crystal	symmetry	system	theory	remark	result
monoclinic Gd3BiO3(100)/tetragonal CuGaTe2(110) heterointerface	-	-	ML-r2SCAN+rVV10 with HSE06 band edges	4f levels left out	conduction band offset of Gd3BiO3 with respect to CuGaTe2 0.41 eV
tetragonal La3YMo2N7	I4/mmm	-	ML-r2SCAN meta-GGA	-	largest gap in the vibrational density of states (VDOS) 28 1/cm
cubic Sr2SnIrO6	Fm-3m	-	ML-r2SCAN meta-GGA	-	reflectance at 650 nm 13.6 %
triclinic Li4Sc3PuSe8	P-1	-	ML-r2SCAN meta-GGA	-	ν 0.230
PtI2	Immm	-	ML-r2SCAN+rVV10	-	largest gap in the vibrational density of states (VDOS) 25 1/cm
trigonal Rb3SF3Cl4	P3m1	-	ML-r2SCAN+rVV10	-	estimated lowest direct bandgap 3.29 eV
orthorhombic Ta7WSi16	P222	-	ML-r2SCAN meta-GGA	-	lowest plasmon energy ħω_pl 21.4 eV
orthorhombic BaCaMgAsP	Cmc2_1	-	ML-r2SCAN+rVV10 and r2SCAN	-	max. piezo charge constant d (shear mode) 25.1 pC/N
trigonal BiGaSO6	P-31c	calculated at 300 K	ML-r2SCAN meta-GGA	-	upper cut-off frequency enclosing 50% of the integrated spectral thermal conductivity κ(ω) 69.3 1/cm
orthorhombic Co5Ir3Pt7	Cmmm	-	ML-r2SCAN meta-GGA	-	energy of the lowest non-ferromagnetic order relative to the ferromagnetic state 5 meV per magnetic atom
hexagonal Zr6AuSb2	P-62m	-	ML-r2SCAN meta-GGA	-	calculated density 8.20 g/cm³
Al4CuZnN2	C2	-	ML-r2SCAN meta-GGA	-	ε_2 at 3 eV excluding the intraband (Drude) term 13.7
cubic TaNbWAl	F-43m	-	ML-r2SCAN meta-GGA	-	E_coh (SOC) 6.35 eV/atom
hexagonal Hf3RhIr2Al3	P-62m	-	ML-r2SCAN meta-GGA	-	calculated density 12.2 g/cm³
orthorhombic Ca3Ni2Sn7	Fddd	-	ML-r2SCAN meta-GGA	-	unscreened Drude plasma frequency ħω_p 3.85 eV
tetragonal ordered Ba0.5Sr0.5Br2	P4/mmm	-	ML-r2SCAN+rVV10	-	VB1–VB2 splitting 0.041 eV